Machine-learning estimates, not calculations

Ce(001)/CaCO₃(101̄4) (calcite structure) interface / ML-r²SCAN+rVV10 (remark: this method failed a lab check: a work of adhesion's change between two substrates) / work of separation W_sep 0.81 J m-2
LaCuO₃(112̄0) on top of Cs₂Se₃(010) / ML-r²SCAN+rVV10 (remark: this method failed a lab check: work of separation) / work of separation W_sep 0.51 J m-2
fcc Co(110) on top of NbC(100) / ML-r²SCAN+rVV10 / work of separation W_sep 2.91 J m-2
Ag₃Sn(021) on top of Ni(100) / ML-r²SCAN+rVV10 / work of separation W_sep 3.12 J m-2
KYS₂(0001) on top of PtS(100) / ML-r²SCAN+rVV10 / work of separation W_sep 0.93 J m-2
Sn(100)/ScB₂(101̄1) (aluminium diboride structure) interface / ML-r²SCAN+rVV10 (remark: this method has passed no lab check, and failed one on pairs that react) / work of separation W_sep 1.9 J m-2
CuRhO₂(011̄2) on top of SiC₂N₄(100) / ML-r²SCAN+rVV10 / work of separation W_sep 1.05 J m-2
I-4 ZnIn2Se4(001) on Pm-3m SrTiO3(100) / ML-r²SCAN+rVV10 / work of separation W_sep 1.02 J m-2
MgAl₂C₂(0001) on top of Sr₂NBr(0001) / ML-r²SCAN+rVV10 / work of separation W_sep 0.28 J m-2
Rb₂PbCl₆(111) on top of BaSiF₆(112̄0) / ML-r²SCAN+rVV10 / work of separation W_sep 0.32 J m-2
FePt(001) on top of LaRh(001) / ML-r²SCAN+rVV10 / work of separation W_sep 3.3 J m-2
P4/mmm CuAu(001) on F-43m NiMnSb(110) / ML-r²SCAN+rVV10 / work of separation W_sep 2.66 J m-2